# A fitted model's guesses for possibly hypothetical materials (not simulated directly)

Task: estimate the ML-r2SCAN meta-GGA result for Sc$_3$Ti deposited on a-SiO$_2$ (remark: a learned potential made the glass; this method failed a lab check).
Answer: Φ$_m$,eff 3.34 eV

Task: estimate the ML-r2SCAN with HSE06 band edges result for a C vacancy (VC) in Ga$_5$H$_5$C$_7$O$_2$ (#8) (remark: further charges may be stable).
Answer: acceptor ionization energy (−1/0) 2.42 eV

Task: estimate the ML-r2SCAN meta-GGA result for SnAs$_2$O$_6$ (#162).
Answer: average LTC at room temperature excluding isotope scattering, from r2SCAN Boltzmann transport calculations 8.8 W/m-K

Task: estimate the ML-r2SCAN meta-GGA result for palladium containing dissolved vanadium at 600 kelvin.
Answer: free energy of grain boundary segregation -0.09 eV

Q: What does ML-r2SCAN meta-GGA give for the Si_Hf + Hf_Si antisite pair in HfSi$_5$ (#123) (charge: 0)?
A: The formation energy of a close antisite pair is 2.51 eV.

Task: estimate the ML-r2SCAN meta-GGA result for Ti4Sn2P6O25 (P-1).
Answer: valence-band hole effective mass 7.7 mₑ

Task: estimate the ML-r2SCAN+D4 result for the As$_2$S$_3$ (0001) surface (#166).
Answer: ionisation energy 5.88 eV

Q: What does ML-r2SCAN+rVV10 with HSE06 band edges give for MgAg(111) (Pm$\bar{3}$m)/NaBr(100) (Fm$\bar{3}$m) (remark: this method failed a lab check)?
A: The E$_c$ − E$_F$ at the interface is 1.50 eV.

Task: estimate the ML-r2SCAN+U result for Ag$_{11}$V$_6$O$_{26}$ (#2).
Answer: enthalpy of formation -1.26 eV per atom

Q: What does ML-r2SCAN+U give for Ca$_2$NiWO$_6$ (#123)?
A: The enthalpy of formation is -2.51 eV per atom.

Task: estimate the ML-r2SCAN+rVV10 result for C2H5Cl3O (Pca21).
Answer: valence-band hole effective mass 13.4 mₑ